Estimates for ideal, clean interfaces

Q: What does ML-estimated r2SCAN+rVV10 give for the Pd(111)/CaMoO4(001) interface (remark: this method failed a lab check: a work of adhesion's change between two substrates)?
A: The work of separation is 0.76 J/m^2.

Task: estimate the ML-estimated r2SCAN+rVV10 result for GdGaO3(001)/BiFeO3(11-20).
Answer: work of separation 3.08 J/m^2

Q: What does ML-estimated r2SCAN+rVV10 give for Be(10-10)/YB4(001)?
A: The work of separation is 2.93 J/m^2.

Q: What does ML-estimated r2SCAN+rVV10 give for PtIn2(111)/Th2N2Te(101) (remark: this method failed a lab check: work of separation)?
A: The work of separation is 0.98 J/m^2.

Task: estimate the ML-estimated r2SCAN+rVV10 result for ZrRh3(100)/SrPd2(111).
Answer: work of separation 2.53 J/m^2

Q: What does ML-estimated r2SCAN+rVV10 give for WC(10-10)/CaCd2Sb2(0001) (remark: this method failed a lab check: work of separation)?
A: The work of separation is 1.31 J/m^2.

Q: What does ML-estimated r2SCAN+rVV10 give for tetragonal MoO2(101)/SrGeTeO6(0001) (remark: this method failed a lab check: work of separation)?
A: The work of separation is 0.63 J/m^2.

Task: estimate the ML-estimated r2SCAN+rVV10 result for TaNi3(010)/Ca4As2O(101) (remark: this method failed a lab check: work of separation).
Answer: work of separation 2.26 J/m^2

Q: What does ML-estimated r2SCAN+rVV10 give for CoSi2(110)/Ti5Te4(100)?
A: The work of separation is 1.15 J/m^2.

Q: What does ML-estimated r2SCAN+rVV10 give for the Co(0001)/Ca-terminated CaSnO3(010) interface (remark: this method failed a lab check: a work of adhesion's change between two substrates)?
A: The work of separation is 1.18 J/m^2.

Task: estimate the ML-estimated r2SCAN+rVV10 result for Mo2N(101)/BiNbO4(010) (remark: this method failed a lab check: work of separation).
Answer: work of separation 2.37 J/m^2

Q: What does ML-estimated r2SCAN+rVV10 give for Po(100)/Ca3VN3(001) (remark: this method failed a lab check: work of separation)?
A: The work of separation is 1.29 J/m^2.

Task: estimate the ML-estimated r2SCAN+rVV10 result for TeO2(101)/AgI(100).
Answer: work of separation 0.39 J/m^2

Task: estimate the ML-estimated r2SCAN+rVV10 result for Fm-3m Co2MnSi(111) on P63/mmc Lu(10-10).
Answer: work of separation 4.13 J/m^2

Q: What does ML-estimated r2SCAN+rVV10 give for I41md NbP(101) on Pm-3m NdB6(111)?
A: The work of separation is 1.97 J/m^2.

Task: estimate the ML-estimated r2SCAN+rVV10 result for YbIn(110)/Mg(0001).
Answer: work of separation 1.46 J/m^2

Task: estimate the ML-estimated r2SCAN+rVV10 result for TiSe2(0001)/TmTl(111).
Answer: work of separation 1.81 J/m^2

Task: estimate the ML-estimated r2SCAN+rVV10 result for MnAs(10-10)/YZn(100).
Answer: work of separation 2.53 J/m^2

Q: What does ML-estimated r2SCAN+rVV10 give for R-3m NiBr2(0001) on Fdd2 Ag2O3(010)?
A: The work of separation is 0.41 J/m^2.

Task: estimate the ML-estimated r2SCAN+rVV10 result for V3Ge(110)/Cd(0001).
Answer: work of separation 2.48 J/m^2

Task: estimate the ML-estimated r2SCAN+rVV10 result for Cu(110)/TaSi2(10-11).
Answer: work of separation 3.36 J/m^2

Q: What does ML-estimated r2SCAN+rVV10 give for the Au(111)/Sc-terminated ScB2(0001) interface (remark: this method has passed no lab check, and failed one on pairs that react)?
A: The work of separation is 3.41 J/m^2.

Q: What does ML-estimated r2SCAN+rVV10 give for Fm-3m ScSe(100) on R-3c LaCuO3(01-12)?
A: The work of separation is 5.89 J/m^2.

Q: What does ML-estimated r2SCAN+rVV10 give for PaOBr3(10-1)/KMgF3(100)?
A: The work of separation is 0.2 J/m^2.